Neural-network predictions for possibly hypothetical materials (not simulated directly)

When a (105)-oriented Au5Pd4 surface (space group No. 139) is calculated with ML-r²SCAN, the E_surf is 1.3 J/m2. When a (010)-oriented Mg5Al6O14 surface (space group No. 2) is calculated with ML-r²SCAN, the E_surf is 1.4 J/m2.